Wherever a method is named below, the value is a machine-learned estimate of what it would give, not a calculation or measurement. Some random noise has been added.

Density functional theory with ML-r2SCAN puts the separation energy per unit area (after relaxation, impurity kept on the side that minimizes the energy) for the Cu(111)/lithium niobate-type LiNbO3(11-20) stack with F impurities at 2.4e14 cm⁻² between the layers (remark: not checked against measurements) at 1.0 J/m².
Checked the ML-r2SCAN relaxed work of separation for an overlayer of Al(111) on N-ended antiperovskite-type Ti3AlN(001) with C at 8.9 atoms per nm² at the buried interface (remark: not checked against measurements) and got 1.4 J/m2.
As for the Ir(111)-on-ZrO2(001) (baddeleyite structure) interface carrying F at 0.15 monolayer coverage (remark: this method failed a lab check: a work of adhesion's change between two substrates), the relaxed interfacial work of separation with ML-r2SCAN+rVV10 comes out at 1.7 J/m².
Note that the ML-r2SCAN+rVV10 film-substrate work of separation (including relaxation, with the impurity remaining on the surface where it is more stable) for the Ag(001)/Pd2Si(11-21) (Fe2P structure) boundary decorated with N at an areal density of 6.6 nm^-2 (remark: this method has passed no lab check, and failed one on pairs that react) is about 1.43 J/m2.
Applied to Cr(110) in contact with VC(001) (rock salt structure) across an interface containing an amount of C equivalent to 3/4 ML (remark: this method has passed no lab check, and failed one on pairs that react), ML-r2SCAN+rVV10 gives the relaxed separation energy per unit area as 1.67 J/m2.
With exchange and correlation described by ML-r2SCAN+rVV10, the relaxed work of separation (cost per unit area of detaching the film, with the impurity on the more favourable face) for an overlayer of Ru(0001) on Sr-ended orthorhombic perovskite-type SrSnO3(010) with Cr at 12.3 atoms per nm² at the buried interface (remark: this method failed a lab check: a work of adhesion's change between two substrates) is 1.81 J/m².
For the interface between Sn(100) and lithium niobate-type LiTaO3(10-10) containing 7.8e14 atoms/cm² of Cl (remark: this method failed a lab check: a work of adhesion's change between two substrates), the ML-r2SCAN+rVV10 work of adhesion (energy per area to part the interface into relaxed surfaces, leaving the impurity where the energy is lower) is about 0.45 J/m².
In ML-r2SCAN, the relaxed interfacial work of separation associated with Cu(111)/MnP-type NiGe(111) with 12.3 atoms of B per square nanometre between film and substrate (remark: not checked against measurements) is 1.65 J/m2.
Within the ML-r2SCAN+rVV10 approximation, the impurity-modified work of separation for Mg(0001) in contact with ZrC(001) (rock salt structure) across an interface containing 13.2 C atoms per square nanometre (remark: this method has passed no lab check, and failed one on pairs that react) takes the value about 1.07 J/m2.
What does ML-r2SCAN give for the interfacial work of separation (both surfaces relaxed, impurity retained by the one that binds it more strongly) of the Fe(110)/Pt-ended delafossite-type PtCoO2(0001) interface with O impurities at 4.4e14 cm⁻² (remark: not checked against measurements)? about 3.78 J/m2.
